Surrogate-model predictions

ML-r²SCAN+rVV10 run on tetragonal In(001)/TiSi2(010) (Fddd) stack finished: interfacial work of separation = 1.63 J/m^2
ML-r²SCAN+rVV10 run on tetragonal CuInS2(101)/trigonal MgCl2(0001) stack finished: interfacial work of separation = 0.18 J/m^2
ML-r²SCAN+rVV10 run on MgWO4(010) (wolframite type)–AgMg(110) interface (remark: this method failed a lab check: a work of adhesion's change between two substrates) finished: interfacial work of separation = 0.7 J/m^2
ML-r²SCAN+rVV10 run on P-6m2 LiPd(0001) on P-3m1 Cs2PtC2(10-10) (remark: this method failed a lab check: work of separation) finished: interfacial work of separation = 0.68 J/m^2
ML-r²SCAN+rVV10 run on cubic Mo3Si(100)/rhombohedral Ga2O3(10-11) stack (remark: this method failed a lab check: work of separation) finished: interfacial work of separation = 2.64 J/m^2
ML-r²SCAN+rVV10 run on hexagonal Os(10-10)/tetragonal Bi2O2Te(101) stack (remark: this method failed a lab check: work of separation) finished: interfacial work of separation = 2.06 J/m^2
ML-r²SCAN+rVV10 run on HfO2(101) (tetragonal zirconia structure)–Al3Sc(111) interface (remark: this method failed a lab check: a work of adhesion's change between two substrates) finished: interfacial work of separation = 1.3 J/m^2
ML-r²SCAN+rVV10 run on cubic Pt(110)/hexagonal CrSi2(10-10) stack (remark: this method failed a lab check: work of separation) finished: interfacial work of separation = 5.14 J/m^2